Estimates, from a fitted model

ML-estimated atomic volume Ω [Å³]:
F3 Na2 O4 Sb1 Se1 | 14.1
Sr0.14Ba0.86Nb2O6 | 13.7
SrLa1.99Y0.01Se4 | 27
Ba1 Co2 O7 Tb2 | 12.4
H18 In4 N2 O22 Se6 V3 | 11.7
K1 O2 Y1 (C2/c, no. 15) | 16.0
Nd2Be2Si0.97Ge0.03O7 | 11.3
Br1 O8 Pr3 Si2 | 14.5
EuPdF | 18.4
K8Ca2La4PbS14 | 28
Sn2PH3CBr2O3 (P-1, no. 2) | 17.2
Al2 Ba1 Hf4 N9 Yb1 | 12.8
As3 Eu2 Te2 | 29
In0.3Ga0.7Se | 25
KNd2AgS4 | 25
Co1 In4 Sn1 | 22
Ag2 F11 K3 Ni3 | 14.2
Pt1 Se1 | 21
Ca1 Ge4 Pt1 | 19.7
Ti3AgSe6 | 22
Al1 F6 K1 | 13.5
Ag1 F9 O1 Te4 | 16.6
As1 Cr1 Sb1 | 19.3
MnGa3 | 15.7